Machine-learning estimates for possibly hypothetical materials (not calculations)

Calculations on In-doped Au at 850 K with ML-r2SCAN yield a grain-boundary segregation free energy ΔG_seg of -0.24 eV.
Calculations on Zn-doped Al at 750 K with ML-r2SCAN yield a grain-boundary segregation free energy ΔG_seg of -0.16 eV.
With ML-r2SCAN, we obtain for Ba-doped Ru at 500 K a grain-boundary segregation free energy ΔG_seg of -1.94 eV.
Calculations on H-doped Al at 750 K with ML-r2SCAN yield a grain-boundary segregation free energy ΔG_seg of -0.18 eV.